{"compound": "Ba3Ni4P", "space_group": "Im-3m", "method": "ML-PBEsol", "estimated energy gap [eV]": 0.0}